These calculated values have been blurred a little, so none is exact

hafnium(IV) oxide in Pca21, C-on-O substitution next to a La-on-Hf substitution / approximate DFT-HSE06 / (-1/-2) charge transition level above the VBM: 3.46 eV
La2O3 in P-3m1, F migration by the vacancy mechanism, hexagonal, on O's site, paired with a vacancy of O, charge +3 / approximate DFT-r2SCAN (remark: The guest and the vacancy have formal charges of one sign, so they may repel, and be kept together only by the definition) / E_m in the (0 0 1) plane: 0.9 eV
magnesium monoxide, B-on-Mg substitution next to a N-on-O substitution / approximate DFT-HSE06 / (0/-2) charge transition level above the VBM: 5.65 eV
anatase titanium(IV) oxide, Y-on-Ti substitution next to an O monovacancy / approximate DFT-HSE06 / E_b (Y_Ti^{0} + V_O^{+2} ⇌ (Y_Ti-V_O)^{+2}, isolated defects minus complex): 0.3 eV
orthorhombic yttrium(III) fluoride, Fe hopping between interstitial positions, q=0, unpaired electrons: 2 / approximate DFT-HSE06 (remark: The lowest form's or the saddle's largest moves, in the smaller cell and then in HSE06, add up to over 0.8 Å, so HSE06's value is less sure) / migration energy barrier along the [0 1 0] direction: 0.22 eV
germanium, P on a lattice site next to P on a lattice site / approximate DFT-HSE06 / (+1/0) charge transition level above the VBM: 0.3 eV
corundum aluminum(III) oxide, Pt hopping between interstitial positions, q=0 / approximate DFT-r2SCAN (remark: r2SCAN's barrier changed by +0.32 eV from the smaller supercell to the larger, so it may not be converged in the cell's size) / ΔE_m for 3D migration: 1.62 eV
elemental silicon, diffusion of Si-site Sb via Si vacancies, q=-1 / approximate DFT-r2SCAN / ΔE_m for 3D migration: 0.63 eV